MnSO4·H2O (space group C2/c)
functional: ML-r²SCAN+U
remark: without LO-TO splitting
highest zone-center phonon frequency: 3450 cm-1

Sr6LaYAl4O15 (space group P21, monoclinic), (100) facet
functional: ML-r²SCAN
ionization energy: 4.80 eV

In0.4375Ga0.5625As/Cd0.875Mg0.125S0.8125Te0.1875 on Si(110)
functional: ML-HSE06 with spin–orbit coupling
remark: this method failed a lab check
hole barrier from the first layer into the second: 0.97 eV

melt-quenched amorphous tantalum niobium tellurium oxide (Nb/(Ta+Nb+Te) = 0.25, Te/(Ta+Nb+Te) = 0.24)
functional: ML-r²SCAN+rVV10
remark: a learned potential made the glass
Young's modulus: 74 GPa

amorphous Sb18S9Te73
functional: ML-r²SCAN+D3
remark: a learned potential made the glass
estimated gap without tail states: 0.87 eV

NdScO3 (space group R3c, rhombohedral)
functional: ML-PBE0
static dielectric constant: 27.0

BaAu2Se2 (space group Fmmm, orthorhombic), (113) facet
functional: ML-r²SCAN+rVV10
ionization energy: 5.06 eV

Cs2La2Se3Te (space group R-3m, rhombohedral), (11-20) facet
functional: ML-r²SCAN+rVV10
surface energy: 0.57 J/m2

melt-quenched amorphous zirconium tantalum hafnium silicon oxide (Ta/(Zr+Ta+Hf+Si) = 0.3, Hf/(Zr+Ta+Hf+Si) = 0.23, Si/(Zr+Ta+Hf+Si) = 0.12)
functional: ML-r²SCAN
remark: a learned potential made the glass
static dielectric constant: 17.5

SiSn (Sn content 12.5%)/SiGe (Ge content 90.625%) heterojunction on Al0.75Ga0.25As(110)
functional: ML-HSE06 with spin–orbit coupling
remark: this method failed a lab check
hole barrier from the first layer into the second: -0.38 eV

AuMo7Se16 (space group P1, triclinic), (100) facet
functional: ML-r²SCAN+rVV10
ionization energy: 5.32 eV

YbNi4As2 (space group P42/mnm, tetragonal)
functional: ML-r²SCAN
shear modulus: 65 GPa